Estimates, from a fitted model

# ML-estimated band gap energy [eV]; ML-estimated thermal conductivity [W/(m K)]; ML-estimated formation enthalpy [eV/atom]; ML-estimated volume modulus [GPa]; ML-estimated high-frequency dielectric constant
In0.9Ag1.75Se11As0.1Sb5.75: 1.0 0.53 -0.26 33.8 14
Pr3GeS2N3 (space group R-3, No. 148): 2.3 2.32 -1.62 92 6.7
CaP2V2O11: 2.4 2.78 -2.63 93 3.8
CsTm1.96La0.04Cu3Se5 (space group Cmcm, No. 63): 1.7 0.89 -1.29 45.0 6.9
Sr2Ca2B4O10: 6.3 2.38 -3.13 84 2.8
Mo2.85Nb0.15NO9: 2.3 2.32 -1.72 44.4 4.4
Fe(CN)2: 4.0 6.1 0.24 49.5 3.4
Si0.54Ge0.46: 1.0 87 -0.04 87 13
CsAsSrO4: 5.3 1.58 -2.40 49.1 2.9
LiSi2BS6: 3.8 2.24 -0.88 31.3 4.7
Rb2MgGe3Se8: 2.1 0.68 -0.80 19.7 5.1
InAs0.25Sb0.75: 0.13 6.2 -0.17 49.8 14
Gd2GaFeO6: 2.6 4.07 -2.91 188 4.7
Cd0.95Sr0.05GeP2: 1.7 7.3 -0.19 77 10
C4H19Rb4.75K14.25Hg7N4Se19: 2.2 0.57 -0.58 16.1 4.1
LaAl0.4B4.6O9: 7.4 4.74 -3.02 127 2.9
Ba2AuScS4: 2.1 1.05 -1.90 54 5.8
Zn2.9Fe0.1SbN: 0.64 2.14 -0.08 85 14
K0.97Li0.03TaO3: 3.6 10.9 -2.94 189 4.6
ScSe1.96Te0.04: 1.0 1.92 -1.54 52 10
AgYGeS4: 2.6 1.00 -1.10 49.6 6.2
Ge0.06Pb0.94S: 0.58 1.38 -0.49 49.8 17
Rb0.1Cs0.9PbI3: 1.8 0.245 -1.07 11.9 5.1
RbInAs2O7: 4.1 2.50 -1.73 55 2.9
Zn4SnAs4: 0.74 1.97 -0.22 64 15
Zr3BrCl13: 3.7 1.15 -1.89 11.0 3.3
Ti0.7Te0.3O2: 3.1 2.14 -2.61 110 5.6
LiCu2.99Ag0.01TiS4 (space group P-43m): 2.2 2.66 -0.93 57 5.9
Na2Sn2Cd3S8: 2.5 1.28 -0.80 30.2 4.9
Sr2Sb1.6Ru0.4Se3O2: 1.1 0.81 -1.61 45.0 9
Hg3TePd2Br4O18: 2.3 1.17 -0.33 30.8 4.1
AgGa0.04Bi0.96SeO: 1.0 0.54 -0.68 76 12